Approximate values from a learned model (not simulated directly)

- β-(AlxGa1−x)2O3 (x = 0.25)–β-Al0.5In0.25Ga1.25O3 heterointerface, pseudomorphic on β-Al1.25Ga0.75O3(001): an ML model of a dielectric-dependent hybrid + SOC (remark: this method failed a lab check) conduction band offset of β-Al0.5In0.25Ga1.25O3 with respect to β-Al0.5Ga1.5O3 -0.3 eV
- BiScO3/La0.5Bi0.5ScO3 on Ba0.5Pb0.5Hf0.25Sn0.75O3(001): an ML model of a dielectric-dependent hybrid + SOC (remark: this method failed a lab check) conduction band offset of La0.5Bi0.5ScO3 with respect to BiScO3 0.4 eV